Estimates for ideal, clean interfaces

- P63/mmc Ti2GaC(0001) on Pm-3m YbIn(111): ML-r2SCAN+rVV10 work of interfacial separation 3.02 J m⁻²